Estimates, from a fitted model

# ML-estimated highest phonon frequency [cm⁻¹]; ML-estimated formation enthalpy [eV/atom]; ML-estimated shear modulus G [GPa]; ML-estimated Debye temperature [K]; ML-estimated atomic volume [Å³]
Ta0.2934Nb0.28Al0.02Ga0.9866Sb0.42O4 876 -2.3 87 535 11.1
ZnAgAs 197 -0.13 29.1 230 18.6
Na2MgS2O8 1236 -2.1 29.7 480 12.0
Cu0.25Ni0.75S 366 -0.45 34.5 332 15.1
Hf6N5 557 -1.8 143 437 12.5
Ag2P2NiO7 1159 -1.8 28.3 339 11.9
TaZnSi 417 -0.35 95 400 14.9
Dy(HS)3 2382 -1.0 19.8 285 15.3
AlAs0.18P0.82 455 -0.79 47.8 492 21
YbLi6Bi3O9 742 -2.1 36.6 332 12.5
CsNbTe3 239 -0.75 10.3 130 35
Ba2Cr0.6FeMo0.4O6 778 -2.6 72 427 13.1
Ca2ZnAs2 250 -1.0 34.4 326 24
Pb3Mn1.4Mg0.6O6 691 -1.6 34.9 264 14.7
Fe4Ge3O9F6 855 -2.1 54 488 11.5
Ba2Bi2Te3O2 484 -1.5 20.7 174 30
CaDy2Se4 218 -2.1 26.2 225 27
MgMn2CrO6 [C2/c] 718 -2.3 73 557 10.2
In3SbN2 519 0.00 29.7 254 20
K0.96Na0.04NbSe2O7 931 -1.8 23.5 303 15.6
Ce0.91Gd0.09O2 516 -3.8 81 444 13.3
RbNaMoSe4 358 -0.8 6.8 143 31
Co2HoP2 439 -1.0 97 444 13.8
V0.927S0.7Se0.3 379 -1.1 66 407 15.0
Li2NaFe0.99Cr0.01F6 [Fm-3m] 631 -2.9 28.3 459 11.2
Cs9La2Sb6F33 527 -3.0 10.1 177 20
Sr8ZnFe3WO15 713 -2.6 52 390 14.1
Nd3NiInSe7 253 -1.5 26.5 226 25
B4BiGa3CO13 1601 -2.2 49.7 472 10.3
K3Mg3Ag3As4 283 -0.53 21.4 240 25
Sn21H14Br16O20 1799 -1.1 11.0 172 19.8
Y0.02Bi0.98AsO4 [P2_1/c] 858 -1.5 43.2 325 13.3